Task: estimate the ML-r2SCAN result for amorphous silicon titanium lanthanum oxide (Ti/(Si+Ti+La) = 0.27, La/(Si+Ti+La) = 0.21) (remark: a learned potential made the glass).
Answer: estimated energy gap including band tails 3.4 eV

Task: estimate the ML-HSE06 result for a-Ge–Sb–S (10 at.% Ge, 26 at.% Sb and 64 at.% S) (remark: a learned potential made the glass).
Answer: estimated Eg (without band tails) 2.6 eV

Task: estimate the ML-r2SCAN result for a-MgSiAlTiON (21.8 at.% Mg, 11.6 at.% Si, 6.8 at.% Al, 2.6 at.% Ti, 50.9 at.% O and 6.3 at.% N) (remark: a learned potential made the glass).
Answer: estimated energy gap including band tails 3.1 eV

Task: estimate the ML-r2SCAN result for amorphous Y73Al15Ge12 oxide (remark: a learned potential made the glass).
Answer: estimated energy gap including band tails 4.0 eV

Task: estimate the ML-HSE06 result for amorphous Si13As14Te73 (remark: a learned potential made the glass).
Answer: estimated Eg (without band tails) 1.4 eV

Task: estimate the ML-r2SCAN result for a-LaSiTaON (16.2 at.% La, 10.7 at.% Si, 9.9 at.% Ta, 48.7 at.% O and 14.5 at.% N) (remark: a learned potential made the glass).
Answer: estimated energy gap including band tails 3.2 eV

Task: estimate the ML-r²SCAN+D3 result for a-Ge–As–S (32 at.% Ge, 7 at.% As and 61 at.% S) (remark: a learned potential made the glass).
Answer: estimated Eg (without band tails) 2.2 eV

Q: What does ML-HSE06 give for amorphous aluminum tantalum silicon oxide (Ta/(Al+Ta+Si) = 0.3, Si/(Al+Ta+Si) = 0.18) (remark: a learned potential made the glass)?
A: The estimated energy gap including band tails is 5.0 eV.

Task: estimate the ML-HSE06 result for amorphous Sb9Ge11Te80 (remark: a learned potential made the glass).
Answer: estimated Eg (without band tails) 1.2 eV

Q: What does ML-r²SCAN+D3 give for a-As–Se–S (33 at.% As, 38 at.% Se and 29 at.% S) (remark: a learned potential made the glass)?
A: The estimated Eg (without band tails) is 1.8 eV.

Task: estimate the ML-HSE06 result for a-Ga–Ge–Si–Te–Se (8 at.% Ga, 35 at.% Ge, 3 at.% Si, 8 at.% Te and 46 at.% Se) (remark: a learned potential made the glass).
Answer: estimated Eg (without band tails) 1.9 eV

Task: estimate the ML-HSE06 result for a-Ge–As–Te (19 at.% Ge, 12 at.% As and 69 at.% Te) (remark: a learned potential made the glass).
Answer: estimated Eg (without band tails) 1.3 eV